- V4Pd3Pt in Pm: ML-r²SCAN plasma frequency 2.31 eV
- interface between AlCu and a-ZrO2: ML-r²SCAN (remark: a learned potential made the glass) unrelaxed work of separation 1.86 J/m2
- B8H9PO5S in P-1: ML-r2SCAN+rVV10 hole effective mass 7.2 m_0
- Zn2SnGeP4 in I-4: ML-r2SCAN+rVV10 K_0 81 GPa
- Ge/In0.4375Al0.5625As on GaAs(001): ML-HSE06 with spin–orbit coupling (remark: this method failed a lab check) CBO (In0.4375Al0.5625As relative to Ge) 0.17 eV
- SrTi2O2N2 in R-3m: ML-HSE predicted band gap 1.99 eV
- BaNbAsO6 in P312: ML-HSE predicted band gap 3.71 eV
- Cu3Au(111) on Sc2O3(110) (bixbyite structure): ML-r2SCAN+rVV10 with HSE06 band edges electron injection barrier 2.53 eV
- LiSr2NSe in P4/mmm: ML-r²SCAN hole effective mass 0.78 m_0
- Ca6TeS5 in C2/m: ML-r2SCAN+rVV10 m_e* 0.42 m_0
- TiCo2Si2 in I4/mmm, Co_Si + Si_Co antisite pair, charge: 0: ML-r²SCAN close anti-site pair energy 2.45 eV
- (Al0.62Y0.21La0.17)2O3 glass: ML-r2SCAN with HSE06's shift (remark: a learned potential made the glass; this method failed a lab check) predicted Tauc gap energy E_T 5.96 eV